Machine-learning estimates for possibly hypothetical materials:

ML-GGA-PBEsol run on MnBeHf [P6_3/mmc, no. 194] finished: electron-phonon resistivity at 300 K = 59 μΩ-cm
an ML model of a dielectric-dependent hybrid+SOC run on junction between AgTaO3 and Pb0.5Sr0.5TiO3 grown on SrTiO3(001) (remark: this method failed a lab check) finished: electron barrier from AgTaO3 into Sr0.5Pb0.5TiO3 = -0.2 eV